Approximate values: calculated results with some random noise added.

For the Hf–Mg complex (Hf_Al–Mg_Al) in θ-Al2O3, the (1-/0) thermodynamic transition level above the valence band edge at the approximate hybrid DFT (HSE06) level of theory is about 6.57 eV.
The (0/2+) thermodynamic transition level above the valence band edge for Cl on Te's site next to In on Cd's site in zinc-blende CdTe (F-43m), according to approximate DFT (r2SCAN), is about 0.45 eV.
If approximate hybrid DFT (HSE06) is used for a W-site vacancy (V_W) in 2H-WSe2, the resulting (2-/1-) thermodynamic transition level above the valence band edge is about 0.68 eV.
The value we adopt for the approximate PBE0 (1-/0) thermodynamic transition level above the valence band edge of the Nb–Zr complex (Nb_Hf–Zr_Hf) in monoclinic HfO2 is about 4.5 eV.
System: the Ta–vacancy complex (Ta_Hf–V_O) in ordered Hf0.5Zr0.5O2 (Pc, no. 7, atomically ordered alloy); functional: approximate hybrid DFT (HSE06); (3-/2-) thermodynamic transition level above the valence band edge: 4.9 eV.
For the (2-/1-) thermodynamic transition level above the valence band edge of the As–vacancy complex (As_N–V_Ga) in wurtzite GaN (remark: As_N–v_Ga can rearrange into a lower defect), approximate DFT (r2SCAN) yields about 2.07 eV.
As for Mg on B's site next to interstitial H in BN (F-43m), the (0/1+) thermodynamic transition level above the valence band edge with approximate hybrid DFT (HSE06) comes out at -0.03 eV.
What does approximate PBE0 give for the (0/1+) thermodynamic transition level above the valence band edge of the Ge–vacancy complex (Ge_Al–V_Al) in alpha-Al2O3 (remark: Ge_Al–v_Al can rearrange into a lower defect)? about 1.69 eV.
For C on O's site next to Si on Zr's site in monoclinic ZrO2 (P21/c), approximate PBE0 gives the (2+/3+) thermodynamic transition level above the valence band edge as about 3.3 eV.
Checked the approximate hybrid DFT (HSE06) (0/1+) thermodynamic transition level above the valence band edge for the P–vacancy complex (P_N–V_N) in hexagonal GaN and got 2.7 eV.
Applied to the Ba–Mg complex (Ba_Hf–Mg_Hf) in monoclinic HfO2 (P21/c, no. 14) (remark: the host may rearrange around Ba_Hf–Mg_Hf(0); the host may rearrange around Ba_Hf–Mg_Hf(-2)), approximate hybrid DFT (HSE06) gives the (2-/0) thermodynamic transition level above the valence band edge as 1.2 eV.
The approximate PBE0 prediction for the (1-/1+) thermodynamic transition level above the valence band edge of the Ge–O complex (Ge_Y–O_i) in cubic Y2O3 (Ia-3, no. 206) (remark: Ge_Y–O_i(-1) is lower with its parts further apart) is 2.5 eV.
With exchange and correlation described by approximate DFT (r2SCAN), the (2+/4+) thermodynamic transition level above the valence band edge for the vacancy–vacancy complex (V_O–V_O) in wurtzite BeO (P63mc, no. 186) (remark: v_O–v_O(+4) may not be converged) is about 2.6 eV.
